Learned estimates of DFT results for known or invented materials (not first-principles results)

[ML-r2SCAN+U+rVV10] CaCuC2O6 (100) surface [C2/c]: valence band maximum below the vacuum level = 6.96 eV